ML estimates for materials that may not exist.

According to ML-r²SCAN+rVV10, BaBi2S4 [P-6] (remark: without LO-TO splitting) has a highest optical phonon frequency at Γ of 294 cm⁻¹.
At the ML-r²SCAN level, Y6Pt5 [I4/mmm, #139] shows a formation energy per atom of -1.2 eV/atom.